Estimated by a model fitted to DFT

## indium fluoride (10-11) (R-3c)/thallium antimony telluride (0001) (R-3m)
ML-estimated r2SCAN+rVV10 results
work of separation: 0.53 J/m²

## molybdenum phosphide (10-11) (P-6m2)/platinum digermanide (010) (Pnnm)
ML-estimated r2SCAN+rVV10 results
work of separation: 2.58 J/m²

## zirconium disilicide (001) (Cmcm)/gadolinium oxide (110) (Ia-3)
ML-estimated r2SCAN+rVV10 results
remark: this method failed a lab check: work of separation
work of separation: 1.55 J/m²

## NbAu2(11-20) (P6/mmm)/PaIr3(100) (Pm-3m)
ML-estimated r2SCAN+rVV10 results
work of separation: 4.26 J/m²

## Pm-3m Sc3InN(100) on Pa-3 ZnSe2(100)
ML-estimated r2SCAN+rVV10 results
remark: this method failed a lab check: work of separation
work of separation: 3.82 J/m²

## P-3m1 Li2CeP2(0001) on R-3 ZnTiO3(10-14)
ML-estimated r2SCAN+rVV10 results
work of separation: 0.76 J/m²

## Fm-3m Cu(110) on P-3m1 SnS2(0001)
ML-estimated r2SCAN+rVV10 results
remark: this method failed a lab check: work of separation
work of separation: 1.38 J/m²

## LiGa(110) (Fd-3m)/lanthanum yttrium oxide (001) (Pnma)
ML-estimated r2SCAN+rVV10 results
remark: this method failed a lab check: work of separation
work of separation: 1.51 J/m²